Within ML-DFT-r2SCAN, scheelite-type LiBiF4 (at T = 300 K) is found to have a lattice thermal conductivity along the c axis of 2.10 W/(m K).
SrNiO(BO3) (Pnma, No. 62) (at T = 300 K) was studied in ML-r²SCAN+U, where its lattice thermal conductivity along the c axis equals 3.9 W/(m K).